Surrogate-model predictions

compound & symmetry & system & theory & remark & result \\
\hline
indium phosphide & - & N in an interstitial position neighboring a Li-for-In substitution & ML-HSE06 & shallow levels aren't counted & (0/+1) thermodynamic transition level above the valence band edge 0.28 eV \\
4H-silicon carbide & - & Li in an interstitial position neighboring a Be-for-Si substitution & ML-predicted HSE06 & - & pair binding energy (neutral defects, positive means attraction) 4.25 eV \\
monoclinic zirconia & P2$_1$/c, #14 & K in an interstitial position neighboring an Al-for-Zr substitution & ML-estimated HSE06 & - & pair binding energy (Al$_{Zr}^{×}$ + K$_{i}^{•}$ → (Al$_{Zr}$-K$_{i}$)$^{•}$, positive means attraction) 0.74 eV \\
silicon & - & Sb substitutional neighboring a Cl substitutional & ML-HSE06 & shallow levels aren't counted & (0/+1) thermodynamic transition level above the valence band edge 0.85 eV \\